Estimates, from a fitted model

Columns: ML-estimated band gap [electronvolts]; ML-estimated volume per atom V₀ [Å^3]; ML-estimated shear modulus [GPa]; ML-estimated Debye temperature θ_D [kelvin]
Gd2I2SO11, 4.7, 14.65, 26, 283
Cu₂GeS₂.₇Te₀.₃, 1.4, 19.30, 29, 301
Ag₅(AsO₄)Se, 1.5, 16.03, 19, 202
TmCuO₂ [R3̄m, #166], 3.6, 14.64, 42, 324
Cu₂Ru₂O₇ [Fd3̄m, #227], 0.06, 10.44, 73, 480
Na4Sn3Te14, 0.9, 33.4, 9, 149
BEr₄Se₄Te₄, 0.9, 27.0, 23, 189
Sr₂HSb, 1.2, 28.6, 23, 230